These calculated values have been blurred a little, so none is exact.

If approximate r²SCAN+rVV10 with HSE06 band edges is used for Pm-3m PbTiO3(100) on P4/nmm ThOS(001), the resulting valence band step from ThOS to PbTiO3 is about 1.21 eV.
The short answer is that the approximate r²SCAN+rVV10 with HSE06 band edges valence band step from KNbO3 to YScO3 for an YScO3(001)/KNbO3(010) junction is 0.35 eV.
The approximate r²SCAN+rVV10 with HSE06 band edges number for the valence band step from Si to ZrO2 of a tetragonal ZrO2(100)/Si(100) junction is about -3.55 eV.
For a Cu2SnS3(010)/AlAs(100) junction, the valence band step from AlAs to Cu2SnS3 expected from approximate r²SCAN+rVV10 with HSE06 band edges is about 0.53 eV.
For the valence band step from WO3 to MgTe for a MgTe(11-20)/WO3(001) junction, the approximate r²SCAN+rVV10 with HSE06 band edges value is 1.6 eV.
Note that the approximate r²SCAN+rVV10 with HSE06 band edges valence band step from Bi12GeO20 to Si for Fd-3m Si(111) on I23 Bi12GeO20(110) is 1.8 eV.
Applied to R3m InSe(0001) on P4mm BaTiO3(100), approximate r²SCAN+rVV10 with HSE06 band edges gives the valence band step from BaTiO3 to InSe as about 1.65 eV.
